formula & space group & case & functional & remark & result \\
\hline
BiNbO$_4$ & R3 & - & ML-r²SCAN & - & energy of formation -2.24 eV/atom \\
InP(100) on a MoO$_3$(100) substrate & - & - & ML-r²SCAN+rVV10 & this method failed a lab check & work of separation 0.59 J/m² \\
Cu$_5$Zn$_2$O$_7$ & Cmc2$_1$ & (110) face & ML-r²SCAN & - & surface energy 1.02 J/m2 \\
a-(In$_2$O$_3$)$_{0.446}$(WO$_3$)$_{0.277}$(Ga$_2$O$_3$)$_{0.092}$(SnO$_2$)$_{0.185}$ & - & - & ML-r²SCAN & a learned potential made the glass & static dielectric constant 15.6 \\
Gd$_2$AlGe$_2$ & C2/c & - & ML-r²SCAN, quasi-harmonic to first order & - & mean linear thermal expansion at 300 K by r2SCAN 11.8 10⁻⁶/K \\
Zr9Zn4Cr3Co4 & Pnn2 & - & ML-r²SCAN & - & plasma frequency 1.72 eV \\
Sn & I41/amd & dilute Cu solute & ML-r²SCAN & - & heat of solution from its element 0.75 eV \\
Sn$_3$PdAu$_2$ & P4/mmm & - & ML-r²SCAN & - & bulk modulus 92 GPa \\
ErBi in contact with Si(110) & - & - & ML-r²SCAN & - & interface energy 0.91 J/m² \\
BaY$_2$GeN$_4$ & Cmcm & - & ML-r²SCAN & - & hole mass 1.32 m_e \\
Zr$_3$W & Immm & - & ML-r²SCAN & - & bulk modulus 119 GPa \\
RuAl(110) on La2SiO5(−101) (X1 oxyorthosilicate structure) & - & - & ML-r²SCAN+rVV10 & this method failed a lab check & work of separation 1.17 J/m² \\
Au$_3$In in contact with Ga$_2$AsSb(110) & - & - & ML-r²SCAN with HSE06 band edges & this method failed a lab check & electron barrier 0.29 eV \\
Re(0001) on HfO2(100) (polar orthorhombic hafnia structure) & - & - & ML-r²SCAN+rVV10 with HSE06 band edges & - & electron barrier 2.09 eV \\
MnHfSiO$_5$ & P$\bar{1}$ & - & ML-r²SCAN+U & - & predicted band gap 4.02 eV \\
NbFePt$_4$ & C2/m & - & ML-r²SCAN & - & phonon-limited resistivity at 300 K 17.0 μΩ cm \\
BaSc/SiO$_2$ & - & - & ML-r²SCAN & a learned potential made the glass & unrelaxed work of separation 2.84 J/m² \\
La$_4$N$_2$F & R3m & - & ML-HSE06 & - & energy of formation -1.60 eV/atom \\
monolayer HfS2 on Ni(111) & - & - & ML-r²SCAN+rVV10 with HSE06 band edges & this method failed a lab check & electron barrier 0.36 eV \\
VB$_2$(10$\bar{1}$1) on an Er$_2$O$_2$Se(0001) substrate & - & - & ML-r²SCAN+rVV10 & this method failed a lab check & work of separation 1.25 J/m² \\
IrNb$_2$B$_2$ & P4/mbm & (201) face & ML-r²SCAN & - & work function 4.52 eV \\
Ti$_3$Fe$_2$Pt & P6$_3$/mmc & - & ML-r²SCAN & - & energy of formation -0.44 eV/atom \\
As$_2$TeS$_2$ & I4$_1$/amd & - & ML-r²SCAN & - & electronic permittivity by r2SCAN 13.0 \\
Fe$_9$O$_{10}$ & P$\bar{1}$ & - & ML-r²SCAN+U & without LO-TO splitting & top optical phonon 551 cm-1 \\